Estimated by a model fitted to DFT

{"compound": "monoclinic hafnium(IV) oxide", "system": "Y_Hf-Liᵢ pair", "method": "estimated HSE06", "remark": "shallow levels aren't counted", "(−/2−) defect level above the top of the valence band [eV]": 5.6}
{"compound": "alpha-quartz silicon(IV) oxide", "space_group": "P3₂21, no. 154", "system": "V_Si-Naᵢ pair", "method": "surrogate HSE06", "remark": "shallow levels aren't counted", "(−/2−) defect level above the top of the valence band [eV]": 4.41}